Surrogate-model predictions

* TaGe2(10-10) (P6_222)/TaSi2(10-10) (P6_422): surrogate r²SCAN+rVV10 W_sep 4 J/m²
* TiC(100) (Fm-3m)/AuZn(110) (Pm-3m): surrogate r²SCAN+rVV10 W_sep 1.95 J/m²
* Ca(100) (Fm-3m)/RuO2(110) (P4_2/mnm): surrogate r²SCAN+rVV10 W_sep 3.6 J/m²
* ZnTe(111)B (F-43m)/BN(0001) (P6_3/mmc): surrogate r²SCAN+rVV10 W_sep 0.26 J/m²
* MgAu(111) (Pm-3m)/BaSiO3(001) (P2_12_12_1): surrogate r²SCAN+rVV10 (remark: this method failed a lab check: work of separation) W_sep 0.81 J/m²
* Pm-3m TiRu(110) on P3121 BeF2(10-11): surrogate r²SCAN+rVV10 (remark: this method failed a lab check: work of separation) W_sep 1.2 J/m²
* TaC(100) (Fm-3m)/Li2O(111) (Fm-3m): surrogate r²SCAN+rVV10 (remark: this method failed a lab check: work of separation) W_sep 0.68 J/m²
* NiGe(101) (Pnma)/NiAs(10-10) (P6_3/mmc): surrogate r²SCAN+rVV10 W_sep 2.22 J/m²
* InTe(110) (Fm-3m)/CoPt(101) (P4/mmm): surrogate r²SCAN+rVV10 W_sep 1.81 J/m²
* P42/mnm CrO2(100) on P63mc CdSe(10-10): surrogate r²SCAN+rVV10 (remark: this method failed a lab check: work of separation) W_sep 0.75 J/m²
* Co(0001) (P6_3/mmc)/Gd2BiO2(103) (I4/mmm): surrogate r²SCAN+rVV10 W_sep 2.11 J/m²
* interface between Ti(0001) and β-silicon nitride-structured Si3N4(10−10): surrogate r²SCAN+rVV10 (remark: this method failed its lab check) W_sep 3.96 J/m²
* SrN6(011) (Fddd)/KI(110) (Fm-3m): surrogate r²SCAN+rVV10 W_sep 0.24 J/m²
* BaWO4(001) (I4_1/a)/SiSe2(110) (Ibam): surrogate r²SCAN+rVV10 W_sep 0.21 J/m²
* La2O2S(01-11) (P-3m1)/BaTiO3(100) (P4mm): surrogate r²SCAN+rVV10 W_sep 1.6 J/m²
* Ta4N5(100) (I4/m)/Ca4Sb2O(001) (I4/mmm): surrogate r²SCAN+rVV10 (remark: this method failed a lab check: work of separation) W_sep 1.1 J/m²